Estimated by a model fitted to DFT

Q: What does ML-r2SCAN give for Ni atom at an interstitial site with charge +1 in Y2O3 (bixbyite)?
A: The migration enthalpy is 0.87 eV.

Task: estimate the ML-predicted HSE06 result for a single B atom replacing Hf and one Al atom in place of a host Hf atom on neighbouring sites in Hf0.5Zr0.5O2 in hafnia's polar orthorhombic form, with Hf and Zr in alternate (001) planes.
Answer: stabilization energy of the pair in Al_Hf(-1) + B_Hf(-1) → Al_Hf–B_Hf(-2) 0.4 eV

Task: estimate the ML-estimated HSE06 result for the Se_Si-Cr_i complex in 3C-SiC [F-43m].
Answer: binding energy (Fermi level at mid-gap) -0.18 eV

Task: estimate the ML-estimated HSE06 result for Se occupying one As site adjacent to an interstitial O atom in zinc-blende GaAs.
Answer: binding energy when E_F lies at the conduction band's bottom 0.11 eV

Q: What does ML-estimated HSE06 give for Hf substituting for Ga and one Fe atom in an interstitial position side by side in zinc-blende GaP [F-43m]?
A: The binding energy (positive if they attract) (Hf_Ga(+1) + Fe_i(0) → Hf_Ga–Fe_i(+1)) is 0.18 eV.

Task: estimate the estimated r2SCAN result for As interstitial with charge +3 in HfO2 (polar orthorhombic).
Answer: activation energy for migration 1.87 eV

Q: What does surrogate HSE06 give for a complex of an extra H atom between lattice sites and the Mn interstitial at nearest-neighbour separation in wurtzite ZnO (remark: shallow levels aren't counted)?
A: The +3/+2 ionization level above the VBM is 0.99 eV.

Task: estimate the ML-predicted HSE06 result for the nearest-neighbour configuration of the Na_i defect and interstitial Cu in β-Ga2O3 (remark: shallow levels aren't counted).
Answer: ε(+3/+2) measured down from the conduction band edge 2.69 eV

Task: estimate the estimated HSE06 result for the C_i-Li_i pair in wurtzite GaN [P63mc] (remark: shallow levels aren't counted).
Answer: transition level above valence band (0/-1) 3.12 eV

Q: What does ML-HSE06 give for the B_Be-Si_Be pair in α-BeO?
A: The pair binding energy for a Fermi level at the conduction band's bottom is -0.93 eV.

Q: What does ML-HSE06 give for interstitially diffusing S carrying total charge -2 in zinc-blende GaSb?
A: The migration barrier is 1.18 eV.

Task: estimate the ML-estimated HSE06 result for germanium at a tungsten site next to titanium on the tungsten site in bulk 2H-WS2.
Answer: binding energy (positive if they attract) (between neutral defects) 0 eV

Task: estimate the ML-predicted HSE06 result for the Mg_La-Cr_i complex in hexagonal La2O3.
Answer: binding energy associated with Mg_La(-1) + Cr_i(+2) → Mg_La–Cr_i(+1) 1.15 eV

Q: What does surrogate HSE06 give for the nearest-neighbour configuration of Fe occupying one Ti site and the Ge_Ti substitutional defect in rutile TiO2 [P42/mnm]?
A: The equilibrium binding energy at the host's own trapped hole's level is 0.1 eV.

Task: estimate the ML-estimated HSE06 result for Si interstitial [+2] in C (diamond-cubic).
Answer: rate-limiting migration barrier 2.73 eV

Q: What does surrogate HSE06 give for F at an interstitial site with an interstitial Na atom as its nearest neighbour in diamond cubic Si [Fd-3m]?
A: The complex binding energy for total charge +2 is -0.15 eV.